# Surrogate-model predictions for materials that may not exist

Compound & Theory & Remark & Band offset VBM(first layer) − VBM(second layer) [eV] \\
\hline
Zn0.75Mg0.25Se0.375Te0.625/MgSe on GaAs(110) & ML-HSE06 + SOC & this method failed a lab check & 1.56 \\
interface of GaAs$_{1-x}$Sb$_x$ (x = 0.125) with In$_{0.1875}$Al$_{0.8125}$As$_{0.5625}$P$_{0.4375}$, strained to GaAs (001) & ML-HSE06 + SOC & this method failed a lab check & 0.85 \\
CdTe/Hg0.375Cd0.3125Mg0.3125Te on CdTe(001) & ML-HSE06 + SOC & this method failed a lab check & -0.02 \\
interface of In$_x$Al$_{1-x}$P (x = 0.9375) with Al$_{0.625}$Ga$_{0.375}$As$_{0.25}$P$_{0.75}$, strained to InP (110) & ML-HSE06 + SOC & this method failed a lab check & -0.13 \\
interface of ZnS$_{1-x}$Se$_x$ (x = 0.6875) with Zn$_{0.5}$Cd$_{0.5}$S$_{0.125}$Se$_{0.4375}$Te$_{0.4375}$, strained to AlAs$_{0.1875}$Sb$_{0.8125}$ (001) & ML-HSE06 + SOC & this method failed a lab check & -0.22 \\
interface of In$_x$Al$_{1-x}$Sb (x = 0.625) with AlSb, strained to In$_{0.25}$Al$_{0.75}$Sb (001) & ML-HSE06 + SOC & this method failed a lab check & 0.32 \\
interface of CdS with Cd$_x$Mg$_{1-x}$Te (x = 0.8125), strained to CdTe (001) & ML-HSE06 + SOC & this method failed a lab check & -0.64 \\
interface of GaAs$_{1-x}$P$_x$ (x = 0.0625) with Al$_{0.5625}$Ga$_{0.4375}$As$_{0.375}$P$_{0.625}$, strained to GaAs (001) & ML-HSE06 + SOC & this method failed a lab check & 0.50 \\
interface of InAs$_{1-x}$P$_x$ (x = 0.375) with In$_{0.0625}$Al$_{0.9375}$As$_{0.0625}$Sb$_{0.9375}$, strained to InAs (001) & ML-HSE06 + SOC & this method failed a lab check & -0.34 \\
Ge/AlAs0.4375P0.375Sb0.1875 on GaAs0.9375P0.0625(001) & ML-HSE06 + SOC & this method failed a lab check & 0.98 \\
In0.25Al0.6875Ga0.0625As/Zn0.5625Cd0.3125Mg0.125Se on Zn0.625Cd0.375Se(001) & ML-HSE06 + SOC & this method failed a lab check & 0.69 \\
Si0.03125Ge0.96875/GaAs on Ge(001) & ML-HSE06 + SOC & this method failed a lab check & 0.53 \\
interface of AlP with GaAs$_{1-x}$P$_x$ (x = 0.1875), strained to InP (110) & ML-HSE06 + SOC & this method failed a lab check & -0.78 \\
Si0.21875Ge0.78125/Al0.25Ga0.75As on GaAs(001) & ML-HSE06 + SOC & this method failed a lab check & 0.56 \\
interface of AlAs$_{1-x}$P$_x$ (x = 0.125) with Al$_x$Ga$_{1-x}$As (x = 0.25), strained to GaAs (001) & ML-HSE06 + SOC & this method failed a lab check & -0.50 \\
interface of In$_x$Ga$_{1-x}$As (x = 0.5625) with In$_{0.25}$Al$_{0.75}$As$_{0.8125}$Sb$_{0.1875}$, strained to GaAs (001) & ML-HSE06 + SOC & this method failed a lab check & 0.15 \\
In0.1875Al0.8125As/In0.5Ga0.5As0.875Sb0.125 on GaAs(001) & ML-HSE06 + SOC & this method failed a lab check & -0.77 \\
interface of Al$_x$Ga$_{1-x}$Sb (x = 0.4375) with Zn$_{0.3125}$Cd$_{0.6875}$Se$_{0.875}$Te$_{0.125}$, strained to InP (110) & ML-HSE06 + SOC & this method failed a lab check & 1.38 \\
interface of Al$_x$Ga$_{1-x}$P (x = 0.0625) with Al$_{0.4375}$Ga$_{0.5625}$As$_{0.8125}$Sb$_{0.1875}$, strained to In$_{0.1875}$Ga$_{0.8125}$P (001) & ML-HSE06 + SOC & this method failed a lab check & -0.71 \\
interface of Al$_{0.9375}$Ga$_{0.0625}$As$_{0.4375}$Sb$_{0.5625}$ with Si$_{0.46875}$Ge$_{0.40625}$Sn$_{0.125}$, strained to GaAs (110) & ML-HSE06 + SOC & this method failed a lab check & -0.17 \\
interface of CdS$_{0.0625}$Se$_{0.625}$Te$_{0.3125}$ with In$_{0.875}$Ga$_{0.125}$As$_{0.8125}$Sb$_{0.1875}$, strained to GaSb (001) & ML-HSE06 + SOC & this method failed a lab check & -0.55 \\
In0.4375Ga0.5625As0.0625P0.9375/Hg0.1875Mg0.8125S0.75Se0.25 on GaP0.9375Sb0.0625(001) & ML-HSE06 + SOC & this method failed a lab check & 1.23 \\
interface of In$_x$Al$_{1-x}$P (x = 0.75) with In$_{0.125}$Ga$_{0.875}$As$_{0.4375}$Sb$_{0.5625}$, strained to In$_{0.25}$Ga$_{0.75}$As (001) & ML-HSE06 + SOC & this method failed a lab check & -1.20 \\
Si/AlAs0.125P0.6875Sb0.1875 on GaAs(001) & ML-HSE06 + SOC & this method failed a lab check & 0.29 \\